ML-r2SCAN+U predicts that K2Fe(SeO3)2 in R-3m has an elastic constant C12 of 58 GPa.

ML-DFT-r2SCAN predicts that Rh2NiHf in Fm-3m has an elastic constant C12 of 190 GPa.

ML-DFT-r2SCAN gives TiNb6Bi2S12 in Amm2 an elastic constant C12 of 43 GPa.

ML-DFT-r2SCAN predicts that Pd₆N in C2/c has an elastic constant C12 of 152 GPa.

ML-DFT-r2SCAN gives WMg₃N₄ in Pmn2₁ an elastic constant C12 of 101 GPa.

ML-DFT-r2SCAN gives Zn₇Nb₆Ta₁₀Si₂ in Cmmm an elastic constant C12 of 135 GPa.

ML-DFT-r2SCAN predicts that Bi₈GeP₃Se₄ in R3̄m has an elastic constant C12 of 35 GPa.

ML-DFT-r2SCAN gives AgGa₂Ca₂ in C2/m an elastic constant C12 of 33 GPa.